Machine-learning estimates, not calculations

ZrB₁₂(111)/LiO(0001) was studied in ML-r2SCAN+rVV10 (remark: this method failed a lab check: work of separation), where its work of separation (WoS) equals 1.05 J m⁻².
TiW(100) [bcc (100)]/NiSi₂(110) was studied in ML-r2SCAN+rVV10, where its work of separation (WoS) equals 3.86 J m⁻².
Within ML-r2SCAN+rVV10, KCuO₂(010)/TlCl(100) is found to have a work of separation (WoS) of 0.49 J m⁻².
Ir₃Si₄(100)/PrOCl(001) was studied in ML-r2SCAN+rVV10 (remark: this method failed a lab check: work of separation), where its work of separation (WoS) equals 0.46 J m⁻².
TiRe(100)/PtIn₂(110) was studied in ML-r2SCAN+rVV10, where its work of separation (WoS) equals 3.15 J m⁻².
Within ML-r2SCAN+rVV10, Cr(110) on ZnTiO₃(10−14) (remark: this method failed a lab check: a work of adhesion's change between two substrates) is found to have an interfacial cleavage energy of 2.25 J m⁻².
Within ML-r2SCAN+rVV10, Pb(100)/Ca₄Sb₂O(001) (remark: this method failed a lab check: work of separation) is found to have a work of separation (WoS) of 0.58 J m⁻².
Within ML-r2SCAN+rVV10, I4/mmm HfH2(101) on P-3m1 ZrTe2(0001) is found to have a work of separation (WoS) of 0.66 J m⁻².
Within ML-r2SCAN+rVV10, Pm-3m MgPd(100) on Pmmn Cu3Al(100) is found to have a work of separation (WoS) of 3.18 J m⁻².
Pt(001) on InTaO4(−111) (wolframite structure) was studied in ML-r2SCAN+rVV10 (remark: this method failed a lab check: a work of adhesion's change between two substrates), where its interfacial cleavage energy equals 1.28 J m⁻².
Nb₂B₃(010)/BAsO₄(100) was studied in ML-r2SCAN+rVV10 (remark: this method failed a lab check: work of separation), where its work of separation (WoS) equals 2.91 J m⁻².
Within ML-r2SCAN+rVV10, CuAl(001)/PmPo(100) is found to have a work of separation (WoS) of 1.67 J m⁻².
Within ML-r2SCAN+rVV10, Ir(001) on TiC(110) (remark: this method has passed no lab check, and failed one on pairs that react) is found to have an interfacial cleavage energy of 5.67 J m⁻².
MgAu(100)/SrMg₂Bi₂(10-11) was studied in ML-r2SCAN+rVV10 (remark: this method failed a lab check: work of separation), where its work of separation (WoS) equals 1.18 J m⁻².
Within ML-r2SCAN+rVV10, Os(0001)/AlInP₂(112) [zincblende (110)] (remark: this method failed a lab check: work of separation) is found to have a work of separation (WoS) of 3.07 J m⁻².
AuZn(110)/YP(100) was studied in ML-r2SCAN+rVV10, where its work of separation (WoS) equals 1.31 J m⁻².
Within ML-r2SCAN+rVV10, FeNi₃(100)/MnPt(001) is found to have a work of separation (WoS) of 4.67 J m⁻².
K₂Pt(110)/AlGaN₂(100) [wurtzite (11-20)] was studied in ML-r2SCAN+rVV10, where its work of separation (WoS) equals 0.95 J m⁻².
Within ML-r2SCAN+rVV10, TaB₂(10-11)/Bi(0001) is found to have a work of separation (WoS) of 0.86 J m⁻².
TiSb₂(110)/Pd(110) was studied in ML-r2SCAN+rVV10, where its work of separation (WoS) equals 3.55 J m⁻².
Ta(110) on Cu₂O(111) was studied in ML-r2SCAN+rVV10 (remark: this method failed a lab check: a work of adhesion's change between two substrates), where its interfacial cleavage energy equals 3.61 J m⁻².
Within ML-r2SCAN+rVV10, TiO(001)/VN(100) is found to have a work of separation (WoS) of 2.13 J m⁻².
CdP₂(100)/AlGaN₂(100) [wurtzite (11-20)] was studied in ML-r2SCAN+rVV10, where its work of separation (WoS) equals 1.02 J m⁻².
Within ML-r2SCAN+rVV10, Im-3m Nb(110) on Fd-3m SrPd2(110) is found to have a work of separation (WoS) of 3.24 J m⁻².
Within ML-r2SCAN+rVV10, Nb₃Se₄(10-10)/LaCd(110) is found to have a work of separation (WoS) of 1.58 J m⁻².
Pm-3m TbZn(100) on Pnma ScAlO3(001) was studied in ML-r2SCAN+rVV10 (remark: this method failed a lab check: work of separation), where its work of separation (WoS) equals 1.95 J m⁻².
HfTe₂(0001)/TiO(001) was studied in ML-r2SCAN+rVV10, where its work of separation (WoS) equals 1.08 J m⁻².
Im-3m Fe(110) on Fm-3m SnTe(111) was studied in ML-r2SCAN+rVV10 (remark: this method failed a lab check: work of separation), where its work of separation (WoS) equals 1.98 J m⁻².
MgAg(110)/NiAl(110) was studied in ML-r2SCAN+rVV10, where its work of separation (WoS) equals 2.45 J m⁻².
V₂C(010)/SrSn(010) was studied in ML-r2SCAN+rVV10, where its work of separation (WoS) equals 2 J m⁻².
Within ML-r2SCAN+rVV10, Ta₄N₅(001)/Nb₃Si₂(100) is found to have a work of separation (WoS) of 3.62 J m⁻².
TiAl(101) on CeO₂(111) was studied in ML-r2SCAN+rVV10 (remark: this method failed a lab check: a work of adhesion's change between two substrates), where its interfacial cleavage energy equals 2.75 J m⁻².